Neither calculated nor measured, every value below is a machine-learned model's estimate of what the named method would find. Some random noise has been added.

Based on ML-estimated HSE06, the defect binding energy (pair and separate parts all uncharged, positive means bound) for Si at a site normally held by O in the first coordination shell of an interstitial Ag atom in rutile GeO2 is estimated at about 2.7 eV.
Note that the ML-estimated r2SCAN energy of segregation (dopant at the optimal interface site minus dopant in the semiconductor) for a substitutional Be atom at the interface between HfIr3 and Si(111) (remark: an idealized interface) is about -1.88 eV.
At the ML-estimated HSE06 level, the interstitial-to-cluster binding energy for interstitial Hf attached to the dopant-decorated vacancy P4V in silicon (remark: all defects neutral) is 2.3 eV.
The entry for the F-on-O substitution and F on the O sublattice on neighbouring sites in GeO2 (P3121) records the ML-estimated HSE06 pair binding energy (neutral charge states, negative if unbound) as 0.5 eV.
The predicted relaxed interfacial work of separation for the Ru(0001)/baddeleyite-type ZrO2(-111) junction incorporating 1.4e15 atoms/cm² of N (remark: this method failed a lab check: a work of adhesion's change between two substrates), using ML-estimated r2SCAN+rVV10, is 0.4 J/m².
ML-estimated r2SCAN+rVV10 relaxed adhesion energy (work per area to split the interface, minimized over which surface keeps the impurity) for the Ag(111)/B-ended aluminium diboride-type TiB2(0001) interface with an amount of Cl equivalent to 0.57 ML (remark: this method has passed no lab check, and failed one on pairs that react): about 0.48 J/m2.
For P substituting for Ge at the plane of contact between TiSi2 (C54) and Ge(001) (remark: an idealized interface), the interfacial segregation energy (energy at the preferred interface site, taking the semiconductor interior as zero) at the ML-estimated r2SCAN level of theory is about -1.7 eV.
Using ML-estimated HSE06, we find that the binding energy (neutral pair relative to its separate neutral parts, positive if bound) for interstitial Cr next to Be on the Ga sublattice in wurtzite GaN is about 4.3 eV.
What does ML-estimated r2SCAN give for the interfacial work of separation of Cr(110) on orthorhombic perovskite-type LaScO3(100) with a sheet density of 6.6e14 F atoms per cm² trapped beneath the film (remark: not checked against measurements)? about 1.6 J/m².
The table lists the ML-estimated HSE06 defect binding energy (pair and separate parts all uncharged, positive means bound) for Li at an interstitial site adjacent to the P-on-Si substitution in SiGe as about 0.7 eV.
The ML-estimated r2SCAN functional places the dopant segregation energy (best interface site relative to the semiconductor interior, negative if the interface is preferred) for the Ti2AlN/Si(001) interface with a single Ge atom replacing Si (remark: an idealized interface) at 0.0 eV.
If ML-estimated r2SCAN is used for the In(101)/BaWO4(001) (scheelite structure) junction incorporating 4.8 atoms of H per square nanometre (remark: not checked against measurements), the resulting separation energy per unit area (after relaxation, impurity kept on the side that minimizes the energy) is about 0.4 J/m2.
With the ML-estimated HSE06 functional, the pair binding energy (neutral charge states, negative if unbound) for the 1NN complex of one Cr atom in place of a host Ge atom with As substituting for Ge in germanium works out to 1.8 eV.
The ML-estimated r2SCAN data give the segregation energy (energy change on moving the dopant from inside the semiconductor to its most stable interface site) for one N atom in place of a host Si atom located at the SiGe(001)/HfMo2 boundary (remark: an idealized interface) as -2.6 eV.
Estimated relaxed separation work for the Sb(0001)-on-Mo-ended cubic perovskite-type SrMoO3(001) interface carrying an amount of S equivalent to 1.57 ML (remark: not checked against measurements) (ML-estimated r2SCAN): 0.2 J/m².
The ML-estimated r2SCAN functional places the segregation energy (energy change on moving the dopant from inside the semiconductor to its most stable interface site) for Ru at an interstitial site at the Si(001) face beneath a layer of amorphous Al0.6Si0.4O1.7 (remark: an idealized interface; a learned potential made the glass) at -0.13 eV.
In the ML-estimated HSE06 description of an extra Ru atom between lattice sites held at a vacancy decorated with two N on adjacent substitutional sites in Si (Fd-3m) (remark: all defects neutral), the binding energy of the added interstitial is about 1.9 eV.
